Estimates from a network trained on simulations for possibly hypothetical materials (not simulated directly).

We ran ML-hybrid DFT (HSE06) on C13H8Ti2OTe (C2) and found that its predicted band gap is 2.19 eV.
We ran ML-r2SCAN+rVV10 with HSE06 band edges on the Ag (110)/single-layer GaTe junction (remark: this method failed a lab check) and found that its electron barrier is 0.39 eV.
When a Tm_Hg center in ordered Mg0.5Hg0.5Te (I-42d) is calculated with ML-hybrid DFT (HSE06) (remark: further charges may be stable; 4f levels left out), the transition level above valence band (+1/0) is 1.64 eV.
When Ge2Te3(120) surface (P1) is calculated with ML-r2SCAN+rVV10, the ionization energy is 5.25 eV.
We ran ML-r2SCAN+rVV10 on amorphous Ba35Ti33Al32 oxide (remark: a learned potential made the glass) and found that its Young's modulus is 66 GPa.
We ran ML-DFT (r2SCAN) on K2CdZrO4 (P2/m) (remark: without LO-TO splitting) and found that its highest zone-center phonon frequency is 587 cm-1.
When a-Si0.68Sr0.32O1.68 is calculated with ML-hybrid DFT (HSE06) (remark: a learned potential made the glass), the predicted gap with tail states is 5.39 eV.
When the Mg (10-10)/single-layer antimonene junction is calculated with ML-r2SCAN+rVV10 with HSE06 band edges (remark: this method failed a lab check), the electron barrier is 0.65 eV.
When interstitial H in SiO2 (C2/c) is calculated with an ML model of the study of a defect (r2SCAN, against HSE06's band edges) (remark: further charges may be stable), the defect's formation energy in mid-gap, under the growth that favours it is 1.98 eV.
We ran ML-RPBE on Sc2Cr2C3(001) surface (C2/m) and found that its adsorption energy of N by RPBE is -1.16 eV.
When Zr2Co3Si4(101) surface (Cmce) is calculated with ML-DFT (r2SCAN), the work function is 4.36 eV.
We ran ML-DFT (r2SCAN) on Hf18Sc7GaAg7Ru5(0001) surface (P-3m1) and found that its surface energy is 1.55 J/m2.
We ran an ML model of a dielectric-dependent hybrid + spin-orbit coupling on the Y0.5Bi0.5ScO3/LaScO3 heterojunction grown on PrScO3(001) (remark: this method failed a lab check) and found that its electron barrier from the first layer into the second is 1.15 eV.
When the a-Nb0.8Lu0.2O2.3/3C-SiC interface is calculated with ML-r2SCAN with hybrid band edges (remark: a learned potential made the glass; this method failed a lab check), the electron barrier is 0.92 eV.
We ran ML-DFT (r2SCAN) on Lu2MoWO9 (P-1) and found that its electronic permittivity by r2SCAN is 4.08.
When Ba4RhSe (Imm2) is calculated with ML-DFT (r2SCAN), the plasma frequency is 1.51 eV.